CsPuH2Br8 (P-1) by ML-HSE06 → estimated E_gap 1.66 eV
PbFe3(PO4)(SeO4)(OH)6 (R3m) by ML-HSE06 → estimated E_gap 3.67 eV
CuNiCsF6 (P-31c) by ML-HSE06 → estimated E_gap 2.86 eV
Be2(BO3)(NO3) (C2) by ML-HSE06 → estimated E_gap 5.26 eV
aluminum oxide hydroxide (I4/m) by ML-HSE06 → estimated E_gap 6.90 eV
CuGeON (Pmc21) by ML-HSE06 → estimated E_gap 2.38 eV
TlBa2BiO6 (P21/c) by ML-HSE06 → estimated E_gap 1.11 eV
BaPbCu2F8 (I422) by ML-HSE06 → estimated E_gap 4.81 eV
Cs2PdBrCl3 (Amm2) by ML-HSE06 → estimated E_gap 3.06 eV
Cs2Cd2InS4 (P21/c) by ML-HSE06 → estimated E_gap 2.24 eV
BaCdAg2GeS5 (P-1) by an ML model of an optimally tuned hybrid with spin-orbit coupling → estimated E_gap 2.43 eV
Rb4NaLi2Cr2OsO10 (C2/m) by ML-HSE06 → estimated E_gap 2.08 eV
Y2Zr2O5Te2 (I4/mmm) by ML-HSE06 → estimated E_gap 1.63 eV
Ra3Mg5Te8 (R-3m) by ML-HSE06 → estimated E_gap 1.83 eV
Ag3In2V3O12 (Ia-3d) by ML-HSE06 → estimated E_gap 3.38 eV
CuZnScSe3 (R3m) by an ML model of an optimally tuned hybrid with spin-orbit coupling → estimated E_gap 1.79 eV
Co2Mn4O11 (P-1) by ML-HSE06 → estimated E_gap 2.40 eV
Ta9Nb4O10 (P-4m2) by ML-GW (G0W0@HSE06) → estimated E_gap 0.08 eV
MgSn2(PO4)2 (C2/c) by ML-HSE06 → estimated E_gap 4.09 eV
Ac2Th2In6SiCl16 (P-3m1) by ML-HSE06 → estimated E_gap 2.55 eV
C7H3BrAs4 (P21/c) by ML-HSE06 → estimated E_gap 2.80 eV
Cu3In3Ga2P2S6 (I-42m) by ML-HSE06 → estimated E_gap 1.41 eV
Al2Te2S (Imm2) by ML-HSE06 → estimated E_gap 2.74 eV
FrBaAsO4 (Pnma) by ML-HSE06 → estimated E_gap 5.67 eV
Zn4Mn3Sn3O16 (R32) by ML-HSE06 → estimated E_gap 3.42 eV
BaMnMo2AsO2 (P2/c) by ML-HSE06 → estimated E_gap 0.00 eV
Th4Bi3As (Cmmm) by ML-HSE06 → estimated E_gap 0.00 eV
CsLiCl3 (I4/mcm) by ML-HSE06 → estimated E_gap 1.60 eV
Ba4AgAuO6 (Cmcm) by ML-HSE06 → estimated E_gap 3.09 eV
K4Li5BiP2S2O6 (I41) by ML-HSE06 → estimated E_gap 2.78 eV
CoZnF6 (P-1) by ML-HSE06 → estimated E_gap 2.90 eV
SrPbO2 (Pmmn) by ML-HSE06 → estimated E_gap 2.10 eV